Surrogate-model predictions

Re(0001) on andalusite-type Al2SiO5(101) by surrogate r²SCAN+rVV10 (remark: this method failed a lab check: a work of adhesion's change between two substrates) → work of separation 1.05 J/m²